Learned estimates of DFT results for known or invented materials (not calculations).

Task: estimate the ML-r2SCAN shifted to the HSE06 gap result for Ge3SrSn2O8 (space group R-3m).
Answer: onset of direct absorption at 10 per μm 3.62 eV

Q: What does ML-r2SCAN+rVV10 give for C18H26N2O20Bi2 (space group P-1)?
A: The hole density of states mass is 8.3 m_e.

Task: estimate the ML-r²SCAN result for ScIrSn6 intermetallic (space group P4/mmm).
Answer: reflectance (dip in reflectance) 60.2 %

Task: estimate the ML-r²SCAN result for Ba12LaAl4AgO20 (space group P63/mmc).
Answer: reflectance below the gap 0.099

Task: estimate the ML-r2SCAN+rVV10 result for La(111) bonded to Al-terminated V2AlC(0001) (remark: this method failed a lab check).
Answer: contact angle 0 degrees

Q: What does ML-r²SCAN give for BeSi2BO6 (space group P42/m)?
A: The electron mass (in the ab plane) is 1.25 m_e.

Task: estimate the ML-HSE06 + spin-orbit coupling result for the junction between AlSb0.25P0.75 and Ga0.625Al0.375P, coherently strained to (001)-oriented GaAs.
Answer: predicted first layer's gap 1.50 eV

Q: What does ML-r2SCAN+U give for MnFeBiO6 (manganese iron bismuth oxide) (space group P42nm) (at 300 kelvin)?
A: The lattice thermal conductivity in 100 nm grains is 5.5 W/(m K).